ML estimates for materials that may not exist

[ML-r2SCAN+rVV10] a-Mg71Te29 (remark: a learned potential made the glass): modulus of elasticity = 40.2 GPa
[ML-r2SCAN+rVV10] amorphous Al13Se45Te42 (remark: a learned potential made the glass): modulus of elasticity = 19.4 GPa
[ML-r2SCAN+rVV10] amorphous Zn45As33Al15In7 oxide (remark: a learned potential made the glass): modulus of elasticity = 84 GPa
[ML-r2SCAN+rVV10] amorphous 50.5HfO2–25.8ZrO2–16.1PbO–7.5Al2O3 (mol%) (remark: a learned potential made the glass): modulus of elasticity = 115 GPa
[ML-r2SCAN+rVV10] amorphous 57.8Al2O3–25.7Ta2O5–16.5ZrO2 (mol%) (remark: a learned potential made the glass): modulus of elasticity = 133 GPa
[ML-r2SCAN+rVV10] amorphous Sb74S26 (remark: a learned potential made the glass): modulus of elasticity = 28.1 GPa
[ML-r2SCAN+rVV10] amorphous 72.6Al2O3–16Ga2O3–11.3TiO2 (mol%) (remark: a learned potential made the glass): modulus of elasticity = 152 GPa
[ML-r2SCAN+rVV10] amorphous Al45As30Zn25 oxide (remark: a learned potential made the glass): modulus of elasticity = 100 GPa
[ML-r2SCAN+rVV10] amorphous 29.9Ta2O5–48.1SiO2–22.1HfO2 (mol%) (remark: a learned potential made the glass): modulus of elasticity = 80 GPa
[ML-r2SCAN] amorphous Fe74P13Ta13 (remark: a learned potential made the glass; the modulus is about 15% above a fully relaxed glass's): modulus of elasticity = 152 GPa
[ML-r2SCAN] Fe33Co43B10Al14 metallic glass (remark: a learned potential made the glass; the modulus is about 15% above a fully relaxed glass's): modulus of elasticity = 157 GPa
[ML-r2SCAN+rVV10] a-Al0.38La0.35Hf0.27O1.189N0.297 (remark: a learned potential made the glass): modulus of elasticity = 111 GPa
[ML-r2SCAN+rVV10] amorphous 41.7In2O3–42.5ZnO–15.7Ga2O3 (mol%) (remark: a learned potential made the glass): modulus of elasticity = 105 GPa
[ML-r2SCAN+rVV10] amorphous Ti30N34H36 at 2.262 g/cm³ (remark: a learned potential made the glass): modulus of elasticity = 162 GPa
[ML-r2SCAN+rVV10] amorphous 60Al2O3–33.6SiO2–6.4SrO (mol%) (remark: a learned potential made the glass): modulus of elasticity = 125 GPa
[ML-r2SCAN+rVV10] a-K5Si8Se77S10 (remark: a learned potential made the glass): modulus of elasticity = 11.9 GPa
[ML-r2SCAN] amorphous Co66Cu22W12 (remark: a learned potential made the glass; the modulus is about 15% above a fully relaxed glass's): modulus of elasticity = 153 GPa
[ML-r2SCAN+rVV10] a-Si34Se25Te41 (remark: a learned potential made the glass): modulus of elasticity = 15.6 GPa
[ML-r2SCAN+rVV10] amorphous B27W31Cu27H15 at 2.310 g/cm³ (remark: a learned potential made the glass): modulus of elasticity = 217 GPa
[ML-r2SCAN+rVV10] a-Si0.79Ba0.21O0.971N0.546 (remark: a learned potential made the glass): modulus of elasticity = 88 GPa
[ML-r2SCAN+rVV10] a-Ge47Te31As22 (remark: a learned potential made the glass): modulus of elasticity = 35.6 GPa
[ML-r2SCAN] Fe86P9Co5 metallic glass (remark: a learned potential made the glass; the modulus is about 15% above a fully relaxed glass's): modulus of elasticity = 147 GPa
[ML-r2SCAN+rVV10] amorphous Sb48Se46S6 (remark: a learned potential made the glass): modulus of elasticity = 20.6 GPa
[ML-r2SCAN+rVV10] amorphous Zn61In27Al12 oxide (remark: a learned potential made the glass): modulus of elasticity = 100 GPa